Surrogate-model predictions for real and hypothetical materials (not simulated directly):

[ML-r2SCAN+U] Mn8In8SbAs7O40 (space group Cc): electron band mass = 0.4 m₀
[ML-r2SCAN+rVV10 with HSE06 band edges] Cd3Se2S (space group Cc), Li substitutional on Cd (Li(Cd)) (remark: further charges may be stable): acceptor level (−/0) above E_v = 0.1 eV
[ML-DFT (r2SCAN)] LaSi3 (space group R-3m): heat of formation = -0.4 eV per atom
[ML-r2SCAN+rVV10 with HSE06 band edges] KAs (001)/AlP (110): VBO (film − the substrate) = 2.0 eV
[ML-DFT (r2SCAN)] Y5GaBrO6F7 (space group P-1): bulk modulus B_0 = 111 GPa
[ML-r2SCAN+rVV10] monolayer MoSi2N4 on Ir(111): unrelaxed interfacial cleavage energy = 0.5 J/m2
[ML-RPBE] Co4Al3Te5 (space group Pc), (010)-oriented surface: energy of oxygen adsorption with the revised Perdew–Burke–Ernzerhof (RPBE) functional = 0.0 eV
[ML-r2SCAN+rVV10] TiGe2 (010)/NdS (100) interface (remark: this method failed a lab check): work of separation = 1.4 J/m2
[an ML model of a learned potential] amorphous SiO2-Y2O3-TiO2 (molar ratio 64.5:31.6:3.9): mass density = 3.8 g/cm³
[ML-r2SCAN+rVV10] amorphous S40Te37Ge12In11 (remark: a learned potential made the glass): Young's modulus (Y) = 23 GPa
[ML-hybrid DFT (HSE06)] Hg2ZrTiO6 (space group R3m): high-frequency dielectric constant = 5.6
[ML-hybrid DFT (HSE06)] Cs2MnH5 (space group I4mm): predicted band gap E_g = 2.5 eV
[ML-DFT (r2SCAN)] Ga3Pt/amorphous HfSiO4 gate stack (remark: a learned potential made the glass): work of separation with slabs frozen at the interface geometry = 0.4 J/m2
[ML-r2SCAN with HSE06 band edges] Hf2Ga on an AlP (001) substrate (remark: this method failed a lab check): electron barrier height = 0.5 eV
[ML-r2SCAN+U+rVV10] BeTi16V7O40 (space group P1), (001)-oriented surface: ionization potential (IP) = 4.1 eV
[ML-DFT (r2SCAN)] amorphous SiO2/HfO2 with an oxide layer of 75% Li and 25% Ac (remark: a learned potential made the glass; this method failed a lab check; the HfO2 is largely crystalline): V_t shift = -0.84 V
[ML-DFT (r2SCAN)] La3Ni4Ga2 (space group C2/m), (001)-oriented surface: workfunction = 2.5 eV
[ML-DFT (r2SCAN)] Sc4RhAg3 (space group P4/mmm): bulk modulus B_0 = 99 GPa
[ML-r2SCAN+rVV10] amorphous In77Te17Si6 (remark: a learned potential made the glass): Young's modulus (Y) = 37 GPa
[ML-DFT (r2SCAN)] CaZr5Ni2 (space group Immm): Drude plasma frequency = 2.9 eV
[ML-DFT (r2SCAN)] Hf2Sc2N3 (space group C2/m), (10-1) surface: workfunction = 2.8 eV
[ML-DFT (r2SCAN)] Rb2CuZrSe3Te (space group Cm): shear modulus G = 13 GPa
[ML-DFT (r2SCAN)] Sc2TiN2 (space group P6_3/mmc): predicted band gap E_g = 0.0 eV
[an ML model of the study of adsorption in HSE06+D4 (starting from r2SCAN's structures)] Y2Ta3GaSi2Ge (space group Cmcm), (010)-oriented surface: HSE06-D4 E_ad of H = -0.6 eV
[ML-r2SCAN+rVV10 with HSE06 band edges] P63/mmc LaSeF(10-12) on P21/c TaON(111): VBO (film − the substrate) = 1.1 eV
[ML-r2SCAN with HSE06 band edges] TaMoN on a Si (111) substrate, with Sb segregated at the interface (remark: this method failed a lab check): electron barrier height = 0.4 eV
[ML-DFT-PBEsol] Ca3B2C3 (space group P2/m): shear modulus G = 33 GPa
[ML-r2SCAN+rVV10] TaZn2P3 (space group Cmc2_1), (010)-oriented surface: ionization potential (IP) = 5.4 eV
[ML-hybrid DFT (HSE06)] CdAl2SiAs4 (space group I-4): predicted band gap E_g = 2.0 eV
[ML-DFT (r2SCAN)] TaB2 (space group P6/mmm), B_Ta + Ta_B antisite pair, charge: 0: ΔE for site exchange of a nearby atom pair = 8.6 eV
[ML-DFT (r2SCAN)] amorphous SiO2/HfO2 interface modified by an oxide layer of 75 at.% Al and 25 at.% Te on a cation basis (remark: a learned potential made the glass; this method failed a lab check; the HfO2 is largely crystalline): V_t shift = -0.07 V
[ML-DFT (r2SCAN)] HfGa2 on an AlP (001) substrate: interface energy per unit area = 0.9 J/m2